# A fitted model's guesses for known or invented materials

At the ML-DD-r2SCANH with spin-orbit coupling level, ordered MgBe2Se1.5S1.5 [R3m, no. 160] shows a predicted band gap of 4.05 eV.
At the ML-HSE06 level, K5P3S [Cmcm] shows a predicted band gap of 0.99 eV.
At the ML-HSE06 level, Cd6AsP2I3 [C2/m, no. 12] shows a predicted band gap of 1.71 eV.
According to ML-HSE06, C23H32N4 [P1, no. 1] has a predicted band gap of 3.93 eV.
At the ML-HSE06 level, CuSiBO4 [I-4, no. 82] shows a predicted band gap of 3.80 eV.
At the ML-HSE06 level, silver antimony sulfide (AgSbS2) [C2/c, no. 15] shows a predicted band gap of 2.11 eV.
According to ML-GW (G0W0 from r2SCAN), SrSi4O9 [P-6c2, no. 188] has a predicted band gap of 7.73 eV.
At the ML-HSE06 level, Ba3LuP3 [P21/c, no. 14] shows a predicted band gap of 1.99 eV.
At the ML-HSE06 level, Be2FeGaO5 [Ima2, no. 46] shows a predicted band gap of 3.51 eV.
At the ML-HSE06 level, RbKTiS3 [C2/c, no. 15] shows a predicted band gap of 2.29 eV.
According to ML-HSE06, AgHf2Te4 [Fd-3m, no. 227] has a predicted band gap of 0.00 eV.
According to ML-HSE06, Sc5C2Cl9 [P-1, no. 2] has a predicted band gap of 2.17 eV.
According to ML-HSE06, Cs3PdF5 [P4/mbm, no. 127] has a predicted band gap of 4.63 eV.
At the ML-G0W0 with spin-orbit coupling level, Cr2Ge5Mo3O25 [P-1] shows a predicted band gap of 3.63 eV.
According to ML-HSE06, GdMgRuB6 [P2/m] has a predicted band gap of 0.00 eV.
At the ML-HSE06 level, CaCdGa [P-6m2] shows a predicted band gap of 0.00 eV.